## P63/mmc Mo2GaC(0001) on P-3m1 Co2AlSi2(11-20)
ML-r2SCAN+rVV10 results
remark: this method failed a lab check
interfacial work of separation: 4.6 J/m2

## cubic LaMg(110) on A15 Nb3Au(111)
ML-r2SCAN+rVV10 results
remark: this method failed a lab check
interfacial work of separation: 2.7 J/m2